Surrogate-model predictions

ML-predicted HSE06 gives the Y_Ga-Zr_Ga pair in beta-Ga2O3 a binding energy (attraction positive) for Y_Ga(0) + Zr_Ga(+1) → Y_Ga–Zr_Ga(+1) of 0.07 eV.